Estimates from a network trained on simulations for possibly hypothetical materials (not first-principles results)

(001)-oriented CaIn<sub>2</sub>Se<sub>4</sub> surface (P2/m) by ML-r2SCAN+rVV10 → ionization potential 4.76 eV
(110)-oriented Sr<sub>3</sub>CaTh<sub>3</sub>Se<sub>10</sub> surface (P-1) by ML-r2SCAN → ionization potential 5.43 eV
AgFePtO4 (Imma), (101) surface by ML-r2SCAN → ionization potential 4.61 eV
(110)-oriented Ag<sub>2</sub>CdSnO<sub>4</sub> surface (C2/m) by ML-r2SCAN → ionization potential 5.48 eV
(021)-oriented B<sub>3</sub>S<sub>4</sub> surface (C2/m) by ML-r2SCAN+rVV10 → ionization potential 5.90 eV
(001)-oriented Bi<sub>9</sub>VO<sub>16</sub> surface (P4/n) by ML-r2SCAN → ionization potential 5.52 eV
(010)-oriented SnTiO<sub>4</sub> surface (P2/c) by ML-r2SCAN → ionization potential 7.48 eV
(10-11)-oriented Ba<sub>3</sub>Na<sub>8</sub>Fe(NO<sub>3</sub>)<sub>2</sub>(SO<sub>4</sub>)<sub>6</sub>·6H<sub>2</sub>O surface (R-3) by ML-r2SCAN+U+rVV10 → ionization potential 5.06 eV